Neural-network predictions for possibly hypothetical materials (not simulated directly).

| Formula | Symmetry | Method | Poisson ratio |
|---|---|---|---|
| MgRh<sub>2</sub>Si<sub>2</sub> | I4/mmm | ML-r2SCAN | 0.335 |
| Au<sub>4</sub>InY<sub>5</sub> | P4/mmm | ML-r2SCAN | 0.328 |
| Cl<sub>18</sub>In<sub>2</sub>Nb<sub>6</sub>Pa | R-3 | ML-r²SCAN+U | 0.280 |
| SbScMoO6 | Pbcm | ML-r2SCAN | 0.291 |
| BNi<sub>2</sub>Ru<sub>2</sub> | Imm2 | ML-r2SCAN | 0.316 |
| SrCoCuGa2 | P4mm | ML-r2SCAN | 0.279 |
| Mg3MnSb2O9 | P-3m1 | ML-r²SCAN+U | 0.281 |
| In<sub>5</sub>Ti<sub>4</sub>Y | P4/mmm | ML-r2SCAN | 0.242 |